Estimates from a network trained on simulations (not calculations):

Compound	Symmetry	System	Method	Result
potassium manganese trifluoride (KMnF$_{3}$)	Pm$\bar{3}$m	at T = 300 K	ML-r²SCAN+U	heat-capacity-weighted anharmonic linewidth (% of frequency) 7.75
LiBa2(SiN2)I3	Fd-3m	-	ML-r²SCAN shifted to the HSE06 gap + SOC	ideal solar cell efficiency for a 0.5 μm thick absorber with direct absorption only 0.2 %
Cu$_{2}$MgSe$_{4}$Si	I$\bar{4}$2m	-	ML-GGA-PBEsol	modulus of elasticity in tension 67 GPa
Ge$_{3}$Hf$_{2}$ZnZr	P4$_{3}$32	-	ML-r²SCAN	CIELAB lightness L* 75.0
ClF$_{2}$RbTl$_{2}$	P2$_{1}$/m	-	ML-HSE	predicted electronic band gap E$_{g}$ with SOC included 3.83 eV
F$_{6}$HgMo	R$\bar{3}$	-	ML-r²SCAN+U	single-crystal elastic constant C12 6 GPa
HoNaO$_{12}$P$_{4}$	C2/c	at T = 300 K	ML-r²SCAN	median MFP of heat-carrying phonons 14.4 nm
CoF$_{4}$Mn	Cmmm	-	ML-r²SCAN+U shifted to the HSE06 gap	predicted absorption edge offset above E$_{g}$ 0.818 eV